# Neural-network predictions for possibly hypothetical materials

We ran ML-r²SCAN+rVV10, without spin-orbit coupling, over all directions on MgCd₂BeS₄ (space group I-4) and found that its effective mass of electrons is 0.253 m0. We ran ML-r²SCAN+rVV10 on a neutral missing As atom (v_As) in LiAsSe₂ (space group Pnma) (As-rich) and found that its ΔE_f is 1.64 eV. When C₇H₅BrClNO₂ (space group P1) is calculated with ML-r²SCAN+rVV10, the hole effective mass m_h* is 6.3 m0. When amorphous Hf62Co31Al7 oxide is calculated with ML-r²SCAN with HSE06's shift (remark: a learned potential made the glass; this method failed a lab check), the predicted Tauc band gap is 4.33 eV. We ran ML-DD-RSH-CAM on In incorporated on the Se sublattice (In_Se) in Cs₃Nb₂AsSe₁₁ (space group C222₁) (remark: further charges may be stable) and found that its trap level E_t − E_v (+/0) is 1.23 eV. We ran ML-DFT-r2SCAN on Cu at infinite dilution in Fe (space group I-43m) and found that its dissolution energy from the elemental solute is 0.54 eV. We ran ML-r²SCAN+rVV10 on CsLiAl₂Te₂Se₂ (space group P-1) and found that its elastic shear modulus is 9.0 GPa. When NiPdH₂F₈ (space group C2/m) is calculated with ML-r²SCAN+rVV10, the effective mass of electrons is 3.9 m0. When Bi(0001) on CaTiO3(001) (orthorhombic perovskite structure) is calculated with ML-r²SCAN+rVV10 (remark: this method failed a lab check), the work of separation is 0.35 J/m^2. When CsMgCl₃ (space group P6₃/mmc) (for T = 300 K) is calculated with ML-r²SCAN+rVV10, the isotopically pure κ_ph is 1.65 W/(m K). We ran ML-DFT-r2SCAN on the (10-1) facet of Si₂Ni₁₅Bi₂P₂ (space group Cm) and found that its γ_surf is 1.33 J/m^2. We ran ML-r²SCAN with hybrid band edges on amorphous Zn₀.₈B₀.₂O₁.₁/3C-SiC (remark: a learned potential made the glass; this method failed a lab check) and found that its electron barrier height is 0.41 eV. We ran ML-DFT-r2SCAN on Y₃Li₄SbS₈ (space group R-3m) and found that its K_0 is 53 GPa. We ran ML-r²SCAN+rVV10 on Rb₄H₂ClF (space group P2/m) and found that its hole effective mass m_h* is 8.6 m0. When a-Zn₀.₅₈Ti₀.₂₅Sn₀.₁₇O₁.₄₂ is calculated with ML-DFT-r2SCAN (remark: a learned potential made the glass), the ε(0) is 17.4. When a-AlSiOxNy (Al:Si = 93:7, O:N = 50:50) is calculated with ML-r²SCAN+rVV10 (remark: a learned potential made the glass), the elastic modulus (E) is 202 GPa. We ran an ML model of the study of a defect (r²SCAN, against HSE06's band edges) on Si incorporated on the Se sublattice (Si_Se) in HgBe₇Se₈ (space group Pmma) (remark: further charges may be stable) and found that its defect formation energy at mid-gap under the most favorable growth conditions is 3.28 eV. When CuPd(110)/scheelite-type SrMoO₄(001) is calculated with ML-r²SCAN+rVV10 with HSE06 band edges, the electron injection barrier is 1.20 eV. When the (110) surface of BaSc2CdS5 (space group I4/mcm) is calculated with an ML model of the study of adsorption in HSE06+D4 (starting from r²SCAN's structures), the HSE06-D4 adsorption energy of CO is -0.62 eV. When Rb₂Tl₂TeSe (space group P2₁/c) is calculated with ML-DFT-HSE06, the predicted E_g is 1.67 eV. We ran ML-DFT-HSE06 on Ca2Dy4Cu2B22O43 (space group P21/c) (remark: 4f levels left out) and found that its predicted E_g is 4.58 eV. We ran ML-DFT-r2SCAN on the (011) facet of Sn₃Se (space group Pnma) and found that its vacuum work function is 4.28 eV. When Ni interstitial migration in Ni (path: the easiest) is calculated with ML-r²SCAN on a learned potential's paths, the migration energy barrier is 0.13 eV. We ran ML-r²SCAN+rVV10 on the Zr(0001)/1L WS₂ contact and found that its W_ad (unrelaxed) is 2.49 J/m^2. When P-3m1 HfS₂(0001) deposited on P-3m1 La₂O₂S(01-11) is calculated with ML-r²SCAN+rVV10 with HSE06 band edges, the valence band step from La₂O₂S to HfS₂ is -0.85 eV. When a-Ge₀.₄₆Na₀.₄Zr₀.₁₄O₁.₄ is calculated with ML-DFT-r2SCAN (remark: a learned potential made the glass), the ε(0) is 9.4. We ran ML-r²SCAN+rVV10 on amorphous N81Hf13Ga6 oxynitride with 30% N (remark: a learned potential made the glass) and found that its mass per unit volume is 4.05 g/cm³. We ran ML-r²SCAN+rVV10 on amorphous Si46Ca34Y12B8 oxide (remark: a learned potential made the glass) and found that its elastic modulus (E) is 73 GPa. We ran ML-r²SCAN+rVV10 with HSE06 band edges on P4132 Ta3Al2C(100) on P3121 GaAsO4(01-12) (remark: this method failed a lab check) and found that its electron injection barrier is 0.68 eV. When the Au(111)/1L arsenene contact is calculated with ML-r²SCAN+rVV10, the W_ad (unrelaxed) is 0.85 J/m^2. We ran ML-r²SCAN+rVV10 with HSE06 band edges on Pm-3m TlCl(110) deposited on R3m InGaZnO₄(11-20) and found that its valence band step from InGaZnO₄ to TlCl is 0.81 eV. We ran ML-HSE06, on the structure from r²SCAN+U on MnV₂O₆ (space group C2/m) and found that its optical permittivity ε_opt is 5.43.